Estimated by a model fitted to DFT

ErMg(110)/AgGaTe₂(110) | estimated r2SCAN+rVV10 (remark: this method failed a lab check: work of separation) | work of separation W_sep 1.87 J/m2
TeO₂(100)/FeSe₂(001) | estimated r2SCAN+rVV10 | work of separation W_sep 0.55 J/m2
P21/c Pt5Se4(001) on Fm-3m BaSe(100) | estimated r2SCAN+rVV10 (remark: this method failed a lab check: work of separation) | work of separation W_sep 0.71 J/m2
CuSe₂(010)/Hf₃Al₃C₅(0001) | estimated r2SCAN+rVV10 | work of separation W_sep 2.34 J/m2
Ir(001) on a KTaO₃(110) (cubic perovskite structure) substrate | estimated r2SCAN+rVV10 (remark: this method failed a lab check: a work of adhesion's change between two substrates) | work of separation W_sep 1.35 J/m2
VB₂(10-11)/NbRh₃(110) | estimated r2SCAN+rVV10 | work of separation W_sep 4.19 J/m2
RuAl(110)/Ba₃MgNb₂O₉(11-20) | estimated r2SCAN+rVV10 (remark: this method failed a lab check: work of separation) | work of separation W_sep 1.31 J/m2
LaSeF(10-10)/MgGeAs₂(001) | estimated r2SCAN+rVV10 | work of separation W_sep 0.79 J/m2
Tm(10-10)/Ti₂AlC(0001) | estimated r2SCAN+rVV10 | work of separation W_sep 3.01 J/m2
CaAg(001)/Pd₂Si(0001) | estimated r2SCAN+rVV10 | work of separation W_sep 2.33 J/m2
NbRu(101)/NaF(100) | estimated r2SCAN+rVV10 (remark: this method failed a lab check: work of separation) | work of separation W_sep 0.73 J/m2
Na₂O(111)/NdNbO₄(22-1) | estimated r2SCAN+rVV10 | work of separation W_sep 1 J/m2